* amorphous Si86N7Zr7 oxide: ML-r2SCAN with HSE06's shift (remark: a learned potential made the glass; this method failed a lab check) estimated optical band gap (Tauc) 5.99 eV
* YCoRhSi2 (space group I-4m2): ML-r2SCAN meta-GGA compression modulus 155 GPa
* ZrTe<sub>2</sub>–single-layer BiOBr interface: ML-r2SCAN+rVV10 unrelaxed work of separation W<sub>sep</sub> 0.21 J/m²
* Cd<sub>8</sub>Mg<sub>7</sub>CaTe<sub>4</sub>O<sub>12</sub> (space group P1): ML-HSEsol estimated energy band gap 1.59 eV
* Sr2Mg3Pt2 (space group C2/m): ML-r2SCAN+rVV10 ΔE<sub>f</sub> -0.66 eV per atom
* Ca<sub>9</sub>P<sub>6</sub>AuF<sub>8</sub> (space group Imm2): ML-HSE06 hybrid DFT estimated energy band gap 0.10 eV
* ruthenium silicide (Ru<sub>2</sub>Si) (space group Pnma), (013) face: ML-r2SCAN meta-GGA vacuum work function 4.85 eV
* lithium barium yttrium oxide (LiBa<sub>3</sub>YO<sub>6</sub>) (space group C2/c): ML-HSE06 hybrid DFT estimated energy band gap 4.19 eV
* Fm-3m ErSb(100)/I4<sub>1</sub>/amd GdVO<sub>4</sub>(100) stack: ML-r2SCAN+rVV10 with HSE06 band edges (remark: this method failed a lab check; 4f levels left out) n-type Schottky barrier 0.35 eV
* Cu2SiO4 (space group I41/a), (100) surface, from the bulk band edges: ML-r2SCAN+rVV10 ionization potential (IP) 6.81 eV
* Ra3Sc2ZrO8 (space group P-3m1), (01-12) surface, from the bulk band edges: ML-HSE06 hybrid DFT ionization potential (IP) 5.31 eV
* tetragonal Pd2PrSi2(101) surface (space group I4/mmm, tetragonal): ML-r2SCAN meta-GGA surface energy σ 1.54 J/m²
* amorphous 72.6TiO<sub>2</sub>·27.4P<sub>2</sub>O<sub>5</sub>: ML-r2SCAN+rVV10 (remark: a learned potential made the glass) Young's modulus E 75 GPa
* Mg-Rh-Al compound Mg<sub>2</sub>RhAl<sub>3</sub> (space group P6<sub>3</sub>/mmc), (10-11) face: ML-r2SCAN meta-GGA vacuum work function 3.84 eV
* Sr-Au compound Sr<sub>6</sub>Au<sub>5</sub> (space group Immm): ML-r2SCAN meta-GGA intraband plasma frequency 3.53 eV
* F-43m InP(100)/Fm-3m Be<sub>2</sub>C(111), coincidence cell 2: ML-r2SCAN+rVV10 (remark: this method failed a lab check) work of separation 0.72 J/m²